Estimated by a model fitted to DFT

ML-estimated r2SCAN+rVV10 predicts that I4/mmm In(001)/P63/mmc Ta2AlC(0001) has an ideal work of separation of 3.05 J/m2.
ML-estimated r2SCAN+rVV10 gives P-6m2 NbN(10-11)/F-43m AlSb(111)A (remark: this method failed a lab check: work of separation) an ideal work of separation of 2.26 J/m2.
ML-estimated r2SCAN+rVV10 predicts that Fm-3m SrSe(100)/R-3m NaScO2(10-14) has an ideal work of separation of 0.51 J/m2.
ML-estimated r2SCAN+rVV10 gives a film of Pt(111) on δ-MoN-type MoN(0001) (remark: this method has passed no lab check, and failed one on pairs that react) an ideal work of separation of 2.84 J/m2.
ML-estimated r2SCAN+rVV10 predicts that C2/m Y2Si2O7(110)/P63mc AlN(11-20) has an ideal work of separation of 1.82 J/m2.
ML-estimated r2SCAN+rVV10 predicts that P213 CoSi(110)/Pm-3m CoGa(110) has an ideal work of separation of 2.91 J/m2.
ML-estimated r2SCAN+rVV10 predicts that Cmce Ga(111)/P-6m2 NbN(10-10) has an ideal work of separation of 1.59 J/m2.
ML-estimated r2SCAN+rVV10 predicts that Fm-3m TaC(100)/Pmn21 Cu3PSe4(010) (remark: this method failed a lab check: work of separation) has an ideal work of separation of 1.02 J/m2.
ML-estimated r2SCAN+rVV10 predicts that P-3m1 SrMg2Sb2(0001) on Pnnm FeP2(001) has an ideal work of separation of 1.37 J/m2.
ML-estimated r2SCAN+rVV10 predicts that Pnma ZrGe(001)/Pm-3n Mo3Si(110) has an ideal work of separation of 3.85 J/m2.
ML-estimated r2SCAN+rVV10 gives P63mc InN(11-20) on P-4m2 AlInAs2(100) [zincblende (110)] an ideal work of separation of 1.52 J/m2.
ML-estimated r2SCAN+rVV10 predicts that Fm-3m Cu(100)/P63mc MgTe(10-10) (remark: this method failed a lab check: work of separation) has an ideal work of separation of 1.11 J/m2.
ML-estimated r2SCAN+rVV10 predicts that Fm-3m GdSb(100)/Imm2 Cu2GeTe3(010) has an ideal work of separation of 0.76 J/m2.
ML-estimated r2SCAN+rVV10 predicts that Ccce AuSn4(110)/R32 Ni3Se2(10-11) has an ideal work of separation of 0.91 J/m2.
ML-estimated r2SCAN+rVV10 gives Fd-3m LuIr2(110) on Cmcm HfSi2(010) an ideal work of separation of 5.02 J/m2.
ML-estimated r2SCAN+rVV10 gives P213 FeSi(100)/R-3m BaNiF6(11-20) an ideal work of separation of 2.59 J/m2.
ML-estimated r2SCAN+rVV10 gives P63/mmc GaSe(0001)/R-3m CuRhO2(10-14) an ideal work of separation of 0.3 J/m2.
ML-estimated r2SCAN+rVV10 gives I41/amd Sn(100)/Fm-3m Al(100) an ideal work of separation of 1.27 J/m2.
ML-estimated r2SCAN+rVV10 gives P-3m1 SrZn2P2(0001)/Fm-3m K2PdCl6(111) an ideal work of separation of 0.77 J/m2.
ML-estimated r2SCAN+rVV10 predicts that I4/mcm Fe2B(001) on Pm-3m RuAl(111) has an ideal work of separation of 4.6 J/m2.
ML-estimated r2SCAN+rVV10 gives Cmcm NiB(010)/F-43m NiMnSb(111) an ideal work of separation of 3.15 J/m2.
ML-estimated r2SCAN+rVV10 gives Pnma GdScO3(100)/Pnnm PtO2(010) an ideal work of separation of 2.69 J/m2.
ML-estimated r2SCAN+rVV10 predicts that P4/mmm MnPt(101)/Fm-3m NiO(100) (remark: this method failed a lab check: work of separation) has an ideal work of separation of 1.62 J/m2.
ML-estimated r2SCAN+rVV10 gives P63/mmc Pm(0001)/P63/mmc K3P(10-10) (remark: this method failed a lab check: work of separation) an ideal work of separation of 0.66 J/m2.
ML-estimated r2SCAN+rVV10 predicts that Cmc21 Sr2Nb2O7(010) on Fd-3m ZnCr2O4(110) has an ideal work of separation of 1.19 J/m2.
ML-estimated r2SCAN+rVV10 predicts that Pm-3m YMg(111) on Cmcm ScGe(001) has an ideal work of separation of 1.9 J/m2.
ML-estimated r2SCAN+rVV10 predicts that a film of Fe(110) on wurtzite-type BeO(10−10) (remark: this method failed a lab check: a work of adhesion's change between two substrates) has an ideal work of separation of 1.46 J/m2.
ML-estimated r2SCAN+rVV10 gives I4/mmm Pt2Si(112)/Fm-3m VN(100) an ideal work of separation of 1.6 J/m2.
ML-estimated r2SCAN+rVV10 predicts that P63/mmc Co(0001)/Pnna BiNbO4(110) (remark: this method failed a lab check: work of separation) has an ideal work of separation of 1.72 J/m2.
ML-estimated r2SCAN+rVV10 predicts that I4/mmm Y2BiO2(001) on P42/ncm AuBr(001) (remark: this method failed a lab check: work of separation) has an ideal work of separation of 2.74 J/m2.
ML-estimated r2SCAN+rVV10 predicts that R-3m Cs2O(0001) on C2/c BiVO4(010) has an ideal work of separation of 0.65 J/m2.
ML-estimated r2SCAN+rVV10 gives P6422 TaSi2(0001)/Pm-3m Ni3Si(111) an ideal work of separation of 5.02 J/m2.